Estimates, from a fitted model

# ML-estimated Debye θ [K]
Nb₅Re₂₄ is 310
Y₁.₉₅Nd₀.₀₅O₃ is 482
CuPPd₅ is 287
LaInIr is 201
CaZn3Ru4O12 is 503
GeH12C4O3 is 281
P₂Te₃ is 176
Ba₃CaCo₂PF₉ is 317
Pr₀.₉₈Sc₀.₃₂₄Sb₀.₄₈₆Te₁.₂₁ is 207
Sn₀.₁₄Pd₁.₈₆Zn₁₁ is 323
CoP₈Tm₂ is 443
BaGe10Ir3Rh is 294
CaAg₂SnSe₄ is 161
Ho₂IrP₂ is 283
Sn0.04Pb0.96 is 105
TmFe10Ni2 is 375
C18H4Co12In is 531
BaTl₂SnSe₄ is 146
As₂Os₀.₆Fe₀.₄ (Pnnm) is 440
Yb₆Al₄₃Si₄ is 378
Ce₂Rh₅B₃ is 398
CdCo₃SnSb₃P₂ is 318
RuNb₂ is 394
Ca₂NiPd₂Se₂S₂ is 237
Sr4CeSn3Ge3O18 is 408
MgAg2GeTe4 is 170
In₀.₇₅Mg₁.₂₅P₀.₇₂Ir₅B₂ is 306
Al₂Au₀.₅₄Pt₀.₄₆ is 307
ZrRuP₀.₉As₀.₁ (P-62m) is 349
Y3Fe8P is 376
ZnCu2As1.9Sb0.1 is 243
Al₂SbPd₅ is 247